Task: estimate the ML-r2SCAN+rVV10 result for the (101) surface of BeSnP2 (space group I-42d) (from the bulk band edges).
Answer: IP 5.03 eV

Task: estimate the ML-DFT-r2SCAN result for In12CoP7Pt35 (space group #123).
Answer: shear modulus G 58 GPa

Task: estimate the ML model of the study of a defect (r2SCAN, against HSE06's band edges) result for zinc substituting for manganese in AlMnBa2N3 (space group #64) (remark: further charges may be stable).
Answer: formation energy of the defect with the Fermi level at mid-gap, under growth conditions that favour it 0.83 eV

Q: What does ML-r2SCAN+rVV10 give for a dilute Ga solute in Bi (space group R-3m)?
A: The solution energy referenced to the solute's elemental chemical potential is 0.59 eV.

Q: What does ML-DFT-HSE06 give for amorphous Ge70Sr30 oxide (remark: a learned potential made the glass)?
A: The predicted band gap including tail states is 4.55 eV.

Task: estimate the ML-BEEF-vdW, on RPBE's structures result for the (10-10) surface of Y27GeB53 (space group P-6m2).
Answer: BEEF-vdW hydrogen adsorption energy E_ads -1.07 eV

Q: What does ML-DFT-r2SCAN give for PtY2O4 (space group #65)?
A: The average electron effective mass is 0.73 mₑ.

Q: What does ML-r2SCAN+rVV10 give for Fe(110) on NaF(001) (rock salt structure) (remark: this method failed a lab check)?
A: The W_sep is 0.43 J/m^2.

Q: What does ML-r2SCAN+rVV10 with HSE06 band edges give for Fe(110) on Al2SiO5(001) (andalusite structure)?
A: The Ec − EF at the interface is 3.39 eV.

Task: estimate the ML-r2SCAN+rVV10 result for Cs2Sn2S3 (space group P41).
Answer: B0 14.7 GPa

Task: estimate the ML-DFT-r2SCAN result for crystalline Pt3NbC4/a-Al2O3 (remark: a learned potential made the glass; this method failed a lab check).
Answer: effective gate work function φm,eff 4.61 eV

Q: What does ML-DFT-r2SCAN give for crystalline TaYN2/a-Al2O3, interfacial oxygen 2 nm⁻² (remark: a learned potential made the glass)?
A: The work of separation with slabs frozen at the interface geometry is 3.14 J/m^2.

Q: What does ML-r2SCAN+rVV10 give for Ba2TeCl2 (space group #164)?
A: The average electron effective mass is 0.60 mₑ.

Q: What does ML-r2SCAN+rVV10 give for CuSb3PdPt5 (space group #51)?
A: The predicted VBM–CBM gap is 0.00 eV.

Q: What does ML-DFT-r2SCAN give for the Y3Ge15As3N13(111) surface (space group #97)?
A: The vacuum work function is 4.45 eV.

Task: estimate the ML-G0W0 with spin-orbit coupling result for CaMgPCl (space group #24).
Answer: predicted VBM–CBM gap 3.41 eV